Surrogate-model predictions for known or invented materials (not simulated directly):

With ML-r2SCAN + spin-orbit coupling, we obtain for InClF2 (P3221) a coefficient α of the linear-in-k spin splitting in the conduction band of 0.067 eV Å.
With ML-r2SCAN + spin-orbit coupling, we obtain for SnHgAg2TeS3 (Cm) a coefficient α of the linear-in-k spin splitting in the conduction band of 0.998 eV Å.
Calculations on ScI5Br6 (P-1) with ML-r2SCAN + spin-orbit coupling yield a coefficient α of the linear-in-k spin splitting in the conduction band of 0.000 eV Å.
With ML-r2SCAN + spin-orbit coupling, we obtain for CsGeI2Br (Cm) a coefficient α of the linear-in-k spin splitting in the conduction band of 0.532 eV Å.